Wherever a method is named below, the value is a machine-learned estimate of what it would give, not a calculation or measurement. Some random noise has been added.

Using ML-HSE06, we find that the interstitial trapping energy for interstitial Ag attached to a vacancy decorated with four Te on adjacent substitutional sites in silicon (remark: all defects neutral) is 1.2 eV.
For the Pt_Ge substitutional defect next to a substitutional Na atom in Ge (Fd-3m), the ML-HSE06 neutral binding energy (referenced to the two isolated neutral defects, positive if pairing is favoured) is about 1.19 eV.
Checked the ML-HSE06 neutral-pair binding energy (positive when the pair is more stable than its separate neutral parts) for one Mn atom in an interstitial position in the first coordination shell of Sn occupying one Ge site in SiGe, ordered as zinc blende (the real alloy is random) and got about 0.2 eV.
The relaxed work of separation for the Nb(110)/V2C(111) (ζ-Fe2N structure) stack with a sheet density of 1.2e15 Zr atoms per cm² between the layers (remark: not checked against measurements), according to ML-r2SCAN, is 3.2 J/m2.
ML-r2SCAN relaxed separation energy per unit area for the Rh(111)-on-monoclinic tungsten trioxide-type WO3(010) interface carrying H at 1.8 atoms per nm² (remark: not checked against measurements): 0.26 J/m2.
ML-HSE06 predicts the neutral complex binding energy for a substitutional Ba atom and a single Ba atom replacing Si side by side in silicon to be 2.1 eV.
Turning to Zr occupying one Ge site paired with As substituting for Ge at nearest-neighbour distance in SiGe, the ML-HSE06 neutral complex binding energy amounts to about 0.9 eV.
